ML-r2SCAN+rVV10 gives a dilute Fe dopant in Ge (R-3m, no. 166) a heat of solution from its element of 1.7 eV.

ML-r2SCAN+rVV10 predicts that amorphous N77B16P7 oxide (remark: a learned potential made the glass) has a formation energy of -1.3 eV/atom.

ML-r2SCAN+U+rVV10 and HSE06 gives Al2MgF12 (P-1, no. 2) a static dielectric constant of 4.5.

ML-HSE06 + SOC predicts that ZnTe/In0.0625Al0.8125Ga0.125Sb on GaSb(001) (remark: this method failed a lab check) has a hole barrier from the first layer into the second of -0.5 eV.